Properties predicted by machine learning.

α-FeSi2 on GaSb(110)
functional: ML-r2SCAN with HSE06 band edges
remark: this method failed a lab check
electron barrier height: 0.34 eV